This document contains no calculations or measurements, only machine-learned estimates of what each named method would give. Some random noise has been added.

For a system consisting of Na(110) on Ti-ended Ti5Si3(10-11) (Mn5Si3 structure) with a sheet density of 9.0e14 Al atoms per cm² between them (remark: this method has passed no lab check, and failed one on pairs that react), the surrogate r2SCAN+rVV10 work of separation (relaxed separated slabs minus the joined interface, per unit area, with the impurity on its preferred side) is 1.1 J/m².
In surrogate r2SCAN, the relaxed adhesion energy (work per area to split the interface, minimized over which surface keeps the impurity) associated with Pd(001) in contact with C-ended tungsten carbide-type WC(0001) across an interface containing 9.1 atoms/nm² of C (remark: not checked against measurements) is 2.3 J/m2.
The entry for the Ir(111)-on-HfO2(101) (tetragonal zirconia structure) interface carrying a sheet density of 1.3e15 H atoms per cm² (remark: this method failed a lab check: a work of adhesion's change between two substrates) records the surrogate r2SCAN+rVV10 relaxed work of adhesion as about 1.0 J/m2.
Surrogate r2SCAN+rVV10 puts the relaxed adhesion energy (work per area to split the interface, minimized over which surface keeps the impurity) for the interface between Cu(001) and Sr-ended SrMoO3(001) (cubic perovskite structure) containing an amount of O equivalent to 0.69 ML (remark: this method has passed no lab check, and failed one on pairs that react) at about 2.6 J/m².
This section concerns Zn(0001) on rutile-type SiO2(100) with 1.1e15 O atoms per square centimetre trapped beneath the film (remark: not checked against measurements), whose film-substrate work of separation (including relaxation, with the impurity remaining on the surface where it is more stable) in surrogate r2SCAN is about 0.9 J/m².
Estimated relaxed separation work for Rh(001) bonded to CaF2(111) (fluorite structure) with 3.9 atoms of F per square nanometre in between (remark: not checked against measurements) (surrogate r2SCAN): about 0.4 J/m².
The surrogate r2SCAN+rVV10 functional places the relaxed adhesion energy (work per area to split the interface, minimized over which surface keeps the impurity) for Cu(111) on lithium niobate-type LiNbO3(11-20) with O at a coverage of 1/4 ML between them (remark: this method failed a lab check: a work of adhesion's change between two substrates) at about 1.3 J/m2.
Surrogate r2SCAN+rVV10 puts the relaxed separation work (lower of the values for leaving the impurity on the film or on the substrate) for Sr-ended SrHfO3(101) (orthorhombic perovskite structure) coated with Pt(001), with O at 1/3 monolayer coverage at the boundary (remark: this method failed a lab check: a work of adhesion's change between two substrates) at 1.5 J/m².
If you need the interfacial work of separation (both surfaces relaxed, impurity retained by the one that binds it more strongly) for the Zn(0001)/Ta2C(01-12) (anti-CdI2 structure) boundary decorated with 2.2e14 Cl atoms per square centimetre (remark: not checked against measurements), surrogate r2SCAN gives 1.5 J/m2.
Based on surrogate r2SCAN+rVV10, the impurity-modified work of separation for α-MoB-type MoB(112) covered first with an amount of P equivalent to 0.60 ML and then with Fe(110) (remark: this method has passed no lab check, and failed one on pairs that react) is estimated at 2.3 J/m2.
What does surrogate r2SCAN give for the impurity-modified work of separation of CoSi2(111) (fluorite structure) covered first with an amount of S equivalent to 0.44 ML and then with NiAl(110) (remark: not checked against measurements)? about 0.2 J/m².
